{"formula": "MgSiF6", "sg": "P4", "xc": "ML-r2SCAN+rVV10", "hole mass [m₀]": 7.4}
{"formula": "Ag(111)/ZrB(001) (Cmcm) stack", "xc": "ML-r2SCAN+rVV10", "remark": "this method failed a lab check", "work of separation [J/m2]": 2.37}
{"formula": "PtBi on β-Ga2O3(100)", "xc": "ML-r2SCAN", "interfacial energy γ [J/m2]": 1.08}
{"formula": "rhombohedral ordered BeSe₀.₂₅S₀.₇₅", "sg": "R3m", "xc": "ML-r2SCAN", "Tr(κL)/3 of the isotopically pure material at 300 K (BTE, r2SCAN functional) [W/(m·K)]": 89}
{"formula": "orthorhombic Hf14 O48 Pd3 Zr7", "sg": "Ccce", "xc": "ML-r2SCAN", "predicted band-gap energy [eV]": 1.93}
{"formula": "ZrRh₃ on top of AlGaN₂(101̄0)", "xc": "ML-r2SCAN with HSE06 band edges", "remark": "this method failed a lab check", "ΦBn [eV]": 2.07}
{"formula": "amorphous Ga–Si–As–Te–Se (14 at.% Ga, 9 at.% Si, 20 at.% As, 50 at.% Te and 7 at.% Se)", "xc": "ML-r2SCAN+D3", "remark": "a learned potential made the glass", "energy of formation [eV/atom]": -0.07}
{"formula": "hexagonal Au1 Ge1 Sr1", "sg": "P6₃/mmc", "xc": "ML-HSE06", "predicted band-gap energy [eV]": 0.00}
{"formula": "monoclinic Bi2 Ga2 Ge2 O11 Rb2", "sg": "Cm", "xc": "ML-r2SCAN", "hole mass [m₀]": 6.8}
{"formula": "P63/mmc TaS2(0001) on Im-3m Fe(100)", "xc": "ML-r2SCAN+rVV10", "remark": "this method failed a lab check", "work of separation [J/m2]": 2.25}
{"formula": "Ca2GaTiSi2O9F", "sg": "P1", "xc": "ML-r2SCAN", "high-frequency relative permittivity": 3.41}
{"formula": "orthorhombic Mg1 O2 Pb1", "sg": "Pnnm", "case": "(010)-oriented surface", "xc": "ML-r2SCAN", "E_surf [J/m2]": 0.30}
{"formula": "cubic Ca1 N1", "sg": "Pa3̄", "xc": "ML-HSE06", "predicted band-gap energy [eV]": 1.95}
{"formula": "orthorhombic C1 Ga7 N7 Si1", "sg": "Fmm2", "xc": "ML-r2SCANh", "formation enthalpy [eV/atom]": -0.61}
{"formula": "orthorhombic Nb1 O1 P3 Sr3", "sg": "Pnma", "case": "(001)-oriented surface, from the bulk band edges", "xc": "ML-HSE06", "VBM depth below vacuum [eV]": 4.06}
{"formula": "tetragonal Nb2 Ni1 Rh1", "sg": "P4/mmm", "case": "(001)-oriented surface", "xc": "ML-RPBE", "O adsorption energy (RPBE) [eV]": -1.86}